According to ML-r²SCAN with HSE06's shift, melt-quenched amorphous TiO0.511N0.992 (remark: a learned potential made the glass; this method failed a lab check) has an estimated Tauc bandgap E_g of 2.78 eV.
According to ML-r²SCAN with HSE06's shift, melt-quenched amorphous 37ZrO2–32SiO2–31PbO (mol%) (remark: a learned potential made the glass; this method failed a lab check) has an estimated Tauc bandgap E_g of 4.19 eV.
At the ML-r²SCAN with HSE06's shift level, melt-quenched amorphous Hf0.72Zr0.28O1.085N0.61 (remark: a learned potential made the glass; this method failed a lab check) shows an estimated Tauc bandgap E_g of 3.38 eV.
At the ML-r²SCAN with HSE06's shift level, melt-quenched amorphous Hf0.78Zr0.19Al0.03O0.794N0.794 (remark: a learned potential made the glass; this method failed a lab check) shows an estimated Tauc bandgap E_g of 3.15 eV.
According to ML-r²SCAN with HSE06's shift, melt-quenched amorphous Si43S15Se42 (remark: a learned potential made the glass; this method failed a lab check) has an estimated Tauc bandgap E_g of 2.31 eV.
According to ML-r²SCAN with HSE06's shift, amorphous Sr88Ta12 oxynitride with 68% N (remark: a learned potential made the glass; this method failed a lab check) has an estimated Tauc bandgap E_g of 2.47 eV.
According to ML-r²SCAN with HSE06's shift, melt-quenched amorphous Si0.46Al0.45Y0.09O0.442N0.858 (remark: a learned potential made the glass; this method failed a lab check) has an estimated Tauc bandgap E_g of 4.53 eV.
At the ML-r²SCAN with HSE06's shift level, melt-quenched amorphous 42.3SiO2–34.3HfO2–14.3Al2O3–9.1TiO2 (mol%) (remark: a learned potential made the glass; this method failed a lab check) shows an estimated Tauc bandgap E_g of 4.52 eV.